Rough figures, taken from calculations and perturbed at random

Formula	Space group	Case	Theory	Remark	Result
zinc-blende GaAs	F-43m	C on As's site next to a vacancy of Ga	approximate hybrid DFT (HSE06)	C_As–v_Ga can rearrange into a lower defect	E_c − ε(-/2-) 0.98 eV
ordered Hf₀.₅Zr₀.₅O₂	Pc	complex formed by N substituting for O and Y substituting for Hf, an ordered alloy	approximate hybrid DFT (HSE06)	N_O–Y_Hf(+1) is lower with its parts further apart	E_c − ε(+/0) 3.82 eV
sapphire (alumina)	-	complex formed by C substituting for Al and a missing Al atom	approximate hybrid DFT (HSE06)	-	E_c − ε(2+/+) 7.34 eV